A fitted model's guesses for real and hypothetical materials.

1. ordered AgIn0.5Al0.5O2 (P-3m1, trigonal), N replacing O (N_O): ML-DD-RSH-CAM (remark: further charges may be stable) (0/-) charge transition level above the VBM 1.5 eV